Estimates for ideal, clean interfaces

- P63/mmc MoTe2(0001) on R-3m Tl2O(0001): ML-estimated r2SCAN+rVV10 work of separation W$_{sep}$ 0.39 J/m²